## CdF3Na [I41/amd, #141]
ML-r²SCAN+U and HSE06 results
static relative permittivity: 7.1

## PdP2O6 [Pmna]
ML-DFT (r2SCAN) results
static relative permittivity: 4.69

## ORbTl [C2/m, #12]
ML-DFT (r2SCAN) results
static relative permittivity: 9.6

## C10H6N2O2 [P-1, #2]
ML-DFT (r2SCAN) results
static relative permittivity: 4.44

## Al10Cs2Mn9O40TiTl8 [P-4, #81]
ML-hybrid DFT (HSE06) results
static relative permittivity: 11.7

## RuSe8Zn3 [R-3, #148]
ML-DFT (r2SCAN) results
static relative permittivity: 23.6

## Be3N2 (triberyllium dinitride) [P63/mmc, #194]
ML-DFT (r2SCAN) results
static relative permittivity: 11.1

## AlHgO11ScTa3 [R-3, #148]
ML-r²SCANh results
static relative permittivity: 29.2

## B2Ca4Cd2O15Te2 [P21/c, #14]
ML-DFT (r2SCAN) results
static relative permittivity: 11.6

## Br7Cs3Mg2 [I4/mmm, #139]
ML-r²SCAN and r²SCAN+rVV10 results
static relative permittivity: 6.9

## Sr3Cr(CN)3 [P63/m]
ML-DFT (r2SCAN) results
static relative permittivity: 11.9

## NaNi3Al4O12 [Amm2]
ML-DFT (r2SCAN) results
static relative permittivity: 11.6

## Na5InO4 [R3m]
ML-DFT (r2SCAN) results
static relative permittivity: 7.1

## AlBFe5K6O14 [R3m, #160]
ML-r²SCAN+U and HSE06 results
static relative permittivity: 9.7

## Ba2Pb2Mn3O10 [Cmce]
ML-r²SCAN+U, with HSE06's ε∞ results
static relative permittivity: 29.7

## Lu2Zr2SiW3O18 [P-1]
ML-DFT (r2SCAN) results
static relative permittivity: 14.9

## Ba2PSbZn [P21/m, #11]
ML-r²SCAN and r²SCAN+rVV10 results
static relative permittivity: 18.3

## F12Fr2KMo3 [R-3m, #166]
ML-r²SCAN+U+rVV10 and HSE06 results
static relative permittivity: 6.8

## As2CdK4 [R-3m, #166]
ML-r²SCAN and r²SCAN+rVV10 results
static relative permittivity: 7.8

## Ca5CoLu3NiO11 [P4/mmm, #123]
ML-r²SCAN+U and HSE06 results
static relative permittivity: 20.9

## AsHO5Sn [P-1, #2]
ML-r²SCANh results
static relative permittivity: 7.2

## Ba2CdS3 [Pnma, #62]
ML-r²SCAN and r²SCAN+rVV10 results
static relative permittivity: 12.5

## Sr7Lu2Nb3C4N8F19 [C2/c]
ML-DFT (r2SCAN) results
static relative permittivity: 9.5

## B2GaGdO6 [R-3, #148]
ML-DFT (r2SCAN) results
static relative permittivity: 12.9